Estimates for ideal, clean interfaces

Within ML-predicted r2SCAN+rVV10, a Hf (10-10) (P63/mmc)/Ag (100) (Fm-3m) junction is found to have an ideal work of separation (W_sep) of 2.82 J/m². Pnnm NiSb2(010) on Pm-3m LaMg(100) was studied in ML-predicted r2SCAN+rVV10, where its ideal work of separation (W_sep) equals 2.97 J/m². Within ML-predicted r2SCAN+rVV10, Pm-3m SmRh(100) on Fm-3m HfC(100) is found to have an ideal work of separation (W_sep) of 3.21 J/m². a P (010) (Cmce)/PbSe (100) (Fm-3m) junction was studied in ML-predicted r2SCAN+rVV10, where its ideal work of separation (W_sep) equals 0.41 J/m².